Approximate values from a learned model for materials that may not exist.

Q: What does ML-r²SCAN with HSE06 band edges give for Fe<sub>Cu</sub> in Re<sub>3</sub>CuFeK<sub>2</sub>Se<sub>8</sub> (P-1) (remark: further charges may be stable)?
A: The acceptor level (0/−) above E<sub>v</sub> is 1.45 eV.

Task: estimate the ML-HSE06 result for Te<sub>I</sub> in bismuth triiodide (R-3) (remark: further charges may be stable).
Answer: acceptor level (0/−) above E<sub>v</sub> 1.06 eV

Q: What does ML-r2SCAN give for sodium oxide (I4<sub>1</sub>/amd)?
A: The ε<sub>s</sub> is 6.6.

Task: estimate the ML-HSE06 result for Cl on O's site in Mg3TeO6 (R-3) (remark: further charges may be stable).
Answer: donor level (+/0) above E<sub>v</sub> 4.25 eV

Q: What does ML-r²SCAN+rVV10 with HSE06 band edges give for a Rh (111)/MgTiO<sub>3</sub> (10−14) (ilmenite type) stack?
A: The Φ<sub>Bn</sub> is 1.54 eV.

Task: estimate the ML-r2SCAN result for IrFe<sub>3</sub>Zr<sub>2</sub> (R-3m).
Answer: ω<sub>p</sub> 3.27 eV

Q: What does ML-r²SCAN on a learned potential's paths give for vacancy-mediated boron self-diffusion in Ru<sub>2</sub>B<sub>3</sub> (I4/mmm) (path: the easiest)?
A: The E<sub>m</sub> is 1.10 eV.

Task: estimate the ML-r²SCAN with hybrid band edges result for amorphous Al0.9In0.1N1 on GaN (remark: a learned potential made the glass; this method failed a lab check).
Answer: conduction-edge offset (Al<sub>0.9</sub>In<sub>0.1</sub>N<sub>1</sub> minus GaN) 0.46 eV

Task: estimate the ML-r²SCAN+rVV10 with HSE06 band edges result for a TiSi<sub>2</sub> (010) [Cmcm] contact on Lu<sub>2</sub>Si<sub>2</sub>O<sub>7</sub> (110) (remark: this method failed a lab check).
Answer: Φ<sub>Bn</sub> 1.59 eV

Task: estimate the ML-HSE06 result for Sr<sub>Ag</sub> in stannite silver zinc tin sulfide (remark: further charges may be stable).
Answer: donor level (+/0) above E<sub>v</sub> 1.32 eV

Q: What does ML-r2SCAN give for a (30-31) slab of Zr<sub>4</sub>MnAs (P6<sub>3</sub>/mmc)?
A: The surface energy γ is 1.67 J m⁻².

Q: What does ML-r2SCAN give for the H impurity in HCP Co at T = 650 K?
A: The Gibbs free energy of grain boundary segregation is -0.17 eV.

Task: estimate the ML-r²SCAN+rVV10 on a learned potential's paths result for vacancy-mediated iodine self-diffusion in SnK<sub>4</sub>I<sub>3</sub>Cl<sub>3</sub> (P-3m1) (ion charge: -1, path: the easiest).
Answer: E<sub>m</sub> 0.65 eV

Task: estimate the ML-r²SCAN+D3 result for a-Se<sub>21</sub>Si<sub>3</sub>Te<sub>76</sub> (remark: a learned potential made the glass).
Answer: predicted bandgap without tail states 0.92 eV

Q: What does ML-r²SCAN+U give for Ca$_{2}$RuWO$_{6}$ (P6$_{3}$/mmc, #194) (T/K = 300)?
A: The lattice thermal conductivity without isotope scattering is 5.6 W/m·K.

Q: What does ML-r²SCAN with HSE06 band edges give for Zr<sub>B</sub> in Sr<sub>2</sub>BN<sub>2</sub>F (Pnma) (remark: further charges may be stable)?
A: The acceptor level (0/−) above E<sub>v</sub> is 2.76 eV.

Q: What does ML-r2SCAN give for the Ba–As exchange defect in BaAs<sub>2</sub>MgS<sub>5</sub> (I4/mcm) (charge: 0)?
A: The swap energy ΔE<sub>swap</sub> for two nearby atoms is 2.05 eV.

Task: estimate the ML-r²SCAN+rVV10 with HSE06 band edges result for a Ni (001)/NaF (110) (rock salt type) stack.
Answer: Φ<sub>Bn</sub> 3.16 eV

Q: What does ML-r2SCAN give for a (211) slab of Zn<sub>3</sub>Si (Pm-3m)?
A: The surface energy γ is 0.50 J m⁻².

Task: estimate the ML-r²SCAN+rVV10 result for Pb<sub>3</sub>BF<sub>7</sub> (C2/c).
Answer: formation energy from the elements -2.56 eV/atom

Q: What does ML-HSE06 give for Mg2Hg3Se5 (P-43m)?
A: The high-frequency relative permittivity is 7.06.

Task: estimate the ML-r²SCAN+rVV10 with HSE06 band edges result for monolayer GaSe on As(0001) (remark: this method failed a lab check).
Answer: Φ<sub>Bn</sub> 0.97 eV

Q: What does ML-r²SCAN0 give for Al<sub>3</sub>GdBa<sub>3</sub>O<sub>9</sub> (R3) (remark: without LO-TO splitting)?
A: The highest phonon wavenumber at q = 0 (without LO–TO splitting) is 890 cm-1.

Q: What does ML-HSE06 give for NdZn15NiSeO17 (P222)?
A: The high-frequency relative permittivity is 4.27.

Q: What does ML-r²SCAN+rVV10 with HSE06 band edges give for Fm-3m CoSi2(110) on C2/c CaAl4O7(110), fit 2 (remark: this method failed a lab check)?
A: The Φ<sub>Bn</sub> is 2.13 eV.

Q: What does ML-r²SCAN+U give for Cu3RuF8 (P21)?
A: The ω<sub>p</sub> is 0.33 eV.

Task: estimate the ML-r²SCAN with hybrid band edges result for the a-Sm<sub>0.7</sub>Ho<sub>0.3</sub>O<sub>1.5</sub>–4H-SiC interface (remark: a learned potential made the glass; this method failed a lab check; 4f levels left out).
Answer: conduction-edge offset (Sm<sub>0.7</sub>Ho<sub>0.3</sub>O<sub>1.5</sub> minus 4H-SiC) -0.31 eV

Task: estimate the ML-r2SCAN result for Y6Ag5Au (I4/mcm).
Answer: bulk modulus B<sub>0</sub> 75 GPa

Task: estimate the ML-r²SCAN+rVV10 result for a-Zn<sub>0.46</sub>In<sub>0.29</sub>Al<sub>0.25</sub>O<sub>1.27</sub> (remark: a learned potential made the glass).
Answer: formation energy per atom -2.06 eV/atom

Task: estimate the ML-PBEsol result for tantalum hemicarbide (Cmmm).
Answer: electron-phonon resistivity at 300 K 15.6 μΩ-cm

Q: What does ML-HSE06 give for a (001) slab of BiDyTe (Pnma) (from the bulk band edges) (remark: 4f levels left out)?
A: The VBM depth below vacuum is 4.75 eV.

Q: What does ML-r²SCAN+rVV10 give for a (010) slab of SnHfO<sub>3</sub> (Amm2)?
A: The VBM depth below vacuum is 5.53 eV.